Machine-learning estimates for known or invented materials

- scandium zirconium arsenide Sc3Zr2As3 (P63/mcm, no. 193), (10-12) surface plane: ML-DFT-r2SCAN work function 3.50 eV
- stack of two CuTe2Cl monolayers: ML-r2SCAN+rVV10 (remark: this method failed a lab check) work of separation 0.329 J/m²
- BaSiO3 (001) [P212121]/TiN (100) [Fm-3m]: ML-r2SCAN+rVV10 (remark: this method failed a lab check) work of separation 0.80 J/m²
- Cu2CdGeSe4 (001) [I-42m]/TiO2 (110) [P42/mnm]: ML-r2SCAN+rVV10 (remark: this method failed a lab check) work of separation 0.43 J/m²
- Ba2AgGaN (P21/m): ML-r2SCAN+rVV10 plasma frequency 2.57 eV
- indium iron oxide In4Fe2O9 (P21/c, no. 14): ML-DFT-r2SCAN electronic permittivity by r2SCAN 5.01
- Au2O11Se4 (C2/c, no. 15), hydrogen in an interstitial position: ML-DFT-HSE06 (remark: further charges may be stable) transition level above valence band (+1/0) 2.15 eV
- ordered WTe0.5Se1.5 (P3m1, no. 156): ML-DFT-HSE06 estimated band gap 1.19 eV
- C9H8S3 (P212121): ML-r2SCAN+rVV10 hole mass 6.9 m_e
- O2Si (C2/m, no. 12), oxygen vacancy, defect formation energy minimized over growth conditions: ML-r2SCAN with HSE06 band edges (remark: further charges may be stable) formation energy with Fermi level in mid gap 1.26 eV
- non-crystalline ZrO2-Ta2O5-Al2O3-SiO2 (15.1 mol% Ta2O5, 10.7 mol% Al2O3 and 3.8 mol% SiO2, balance ZrO2): ML-r2SCAN+rVV10 (remark: a learned potential made the glass) formation energy -3.41 eV/atom
- InIr2O24Sr7Ti6 (P1, no. 1): ML-DFT-r2SCAN shear modulus 89 GPa
- CuAg3In (P-1), (010) surface: an ML model of the study of adsorption in HSE06+D4 (starting from r2SCAN+rVV10's structures) adsorption energy of S by HSE06+D4 -0.88 eV
- Ag6Zn3Al intermetallic (Pmmn, no. 59): ML-DFT-r2SCAN plasma frequency 7.37 eV
- non-crystalline As26S30Sb27Se17: ML-DFT-HSE06 (remark: a learned potential made the glass) estimated gap without tail states 2.01 eV
- a-B10Co83Mo7: ML-DFT-r2SCAN (remark: a learned potential made the glass) formation energy 0.12 eV/atom
- VSe2–monolayer ZrSe2 interface: ML-r2SCAN+rVV10 with HSE06 band edges (remark: this method failed a lab check) electron barrier 0.36 eV
- bilayer Sr3Sc2O5Br2: ML-r2SCAN+rVV10 (remark: this method failed a lab check) work of separation 0.338 J/m²
- Rh2P/6H-SiC (0001) interface: ML-DFT-r2SCAN interface energy 1.47 J/m²
- non-crystalline Si0.58La0.26Ti0.16OxNy (N/(N+O) = 0.35): ML-DFT-r2SCAN (remark: a learned potential made the glass) static dielectric constant 14.4
- SrHfO3/Y0.5Bi0.5ScO3 on KNbO3(001): an ML model of a dielectric-dependent hybrid+SOC (remark: this method failed a lab check) electron barrier from the first layer into the second -0.72 eV
- sodium beryllium phosphide NaBeP (C2, no. 5): ML-DFT-r2SCAN static dielectric constant 11.0
- a-Al38Co11Mo28Si23: ML-DFT-r2SCAN (remark: a learned potential made the glass; the modulus is about 15% above a fully relaxed glass's) Young's modulus 171 GPa
- Rh (100)–monolayer TiS3 interface: ML-r2SCAN+rVV10 with HSE06 band edges (remark: this method failed a lab check) electron barrier 0.12 eV
- ordered Hf0.5Zr0.5IrSb (Pm, no. 6): ML-DFT-r2SCAN hole mass 0.57 m_e
- Na (110) [Im-3m]/MoC (10-10) [P-6m2]: ML-r2SCAN+rVV10 (remark: this method failed a lab check) work of separation 1.66 J/m²
- Hf3In (Pm-3m): ML-DFT-r2SCAN phonon-limited resistivity at 300 K 36.2 μΩ cm
- CdS/In0.125Al0.125Ga0.75Sb heterojunction, strained to ZnTe (001): ML-HSE06+SOC (remark: this method failed a lab check) electron barrier from the first layer into the second 0.67 eV
- terbium titanium vanadium nitride TbTiVN4 (Pna21, no. 33): ML-r2SCAN and r2SCAN+rVV10 static dielectric constant 28.8
- In0.5Ga0.5As0.8125P0.1875/InxAl1−xAs (x = 0.9375) heterojunction, strained to In0.875Al0.125As (001): ML-HSE06+SOC (remark: this method failed a lab check) electron barrier from the first layer into the second -0.12 eV
- CF3(11-1) surface (P1, no. 1): ML-r2SCAN+rVV10 ionization energy 9.52 eV
- cesium lithium plutonium bromide Cs3Li2PuBr9 (P-3m1, no. 164): ML-DFT-HSE06 estimated band gap 1.53 eV